Estimated by a model fitted to DFT

We ran ML-estimated HSE06 on B occupying one Ga site with substitutional Re on the Ga site as its nearest neighbour in wurtzite GaN and found that its binding energy (positive if they attract) (B_Ga(0) + Re_Ga(+3) → B_Ga–Re_Ga(+3)) is 0.26 eV.